# Output of a DFT surrogate for possibly hypothetical materials (not first-principles results)

Calculations on glassy ZnO-SnO2-MgO (molar ratio 43:42:15) with ML-r2SCAN+rVV10 (remark: a learned potential made the glass) yield a density of 5.88 g/cm³.

Calculations on amorphous As81W19 oxide with ML-r2SCAN+rVV10 (remark: a learned potential made the glass) yield a density of 4.57 g/cm³.

With ML-r2SCAN+rVV10, we obtain for amorphous In47La47Sn6 oxide (remark: a learned potential made the glass) a density of 6.49 g/cm³.

With ML-r2SCAN, we obtain for amorphous Co53Hf11Nb18Zr18 (remark: a learned potential made the glass) a density of 9.19 g/cm³.

Calculations on glassy ZnO-SnO2-In2O3-WO3 (molar ratio 38.9:34.3:14.3:12.6) with ML-r2SCAN+rVV10 (remark: a learned potential made the glass) yield a density of 6.55 g/cm³.

Calculations on glassy S85Se15 with ML-r2SCAN+rVV10 (remark: a learned potential made the glass) yield a density of 2.34 g/cm³.

Calculations on glassy ZrO2/Y2O3-doped TiO2 (8.4 mol% ZrO2 and 5.3 mol% Y2O3) with ML-r2SCAN+rVV10 (remark: a learned potential made the glass) yield a density of 4.24 g/cm³.

With ML-r2SCAN+rVV10, we obtain for amorphous Ga21P30Te49 (remark: a learned potential made the glass) a density of 4.85 g/cm³.

With ML-r2SCAN+rVV10, we obtain for amorphous P36Ga7Se57 (remark: a learned potential made the glass) a density of 3.81 g/cm³.

Calculations on amorphous Zn46Ta21Sn17Bi16 oxide with ML-r2SCAN+rVV10 (remark: a learned potential made the glass) yield a density of 7.17 g/cm³.

With ML-r2SCAN+rVV10, we obtain for melt-quenched amorphous Ti61As39 (remark: a learned potential made the glass) a density of 5.17 g/cm³.

Calculations on glassy As44Te23Ge21In12 with ML-r2SCAN+rVV10 (remark: a learned potential made the glass) yield a density of 5.42 g/cm³.

Calculations on melt-quenched amorphous Fe85B11Si4 with ML-r2SCAN (remark: a learned potential made the glass) yield a density of 7.36 g/cm³.

Calculations on melt-quenched amorphous Ir77B12Si11 with ML-r2SCAN (remark: a learned potential made the glass) yield a density of 15.62 g/cm³.

With ML-r2SCAN+rVV10, we obtain for glassy Si0.64B0.36O1.37N0.3 (remark: a learned potential made the glass) a density of 2.18 g/cm³.

With ML-r2SCAN+rVV10, we obtain for glassy In2O3-ZnO-MgO-Ga2O3 (molar ratio 34:50:11.1:4.9) (remark: a learned potential made the glass) a density of 6.15 g/cm³.

Calculations on glassy Lu2O3-doped P2O5 (16 mol% Lu2O3) with ML-r2SCAN+rVV10 (remark: a learned potential made the glass) yield a density of 3.19 g/cm³.

With ML-r2SCAN+rVV10, we obtain for glassy MgO/P2O5-doped SiO2 (9.5 mol% MgO and 5.3 mol% P2O5) (remark: a learned potential made the glass) a density of 2.29 g/cm³.

Calculations on amorphous Ta78Zn22 oxide with ML-r2SCAN+rVV10 (remark: a learned potential made the glass) yield a density of 7.43 g/cm³.

With ML-r2SCAN+rVV10, we obtain for amorphous Ca13Sb21Te52Se14 (remark: a learned potential made the glass) a density of 5.37 g/cm³.

With ML-r2SCAN+rVV10, we obtain for glassy Al2O3-MgO-HfO2-SiO2 (molar ratio 27.4:47.1:14:11.5) (remark: a learned potential made the glass) a density of 3.97 g/cm³.

With ML-r2SCAN+rVV10, we obtain for amorphous Ge51Se36Te13 (remark: a learned potential made the glass) a density of 5.00 g/cm³.

Calculations on amorphous Hf64Si14Al14Sr8 oxide with ML-r2SCAN+rVV10 (remark: a learned potential made the glass) yield a density of 7.30 g/cm³.

Calculations on glassy Al2O3-Ta2O5-ZnO (molar ratio 57.8:14.7:27.6) with ML-r2SCAN+rVV10 (remark: a learned potential made the glass) yield a density of 4.75 g/cm³.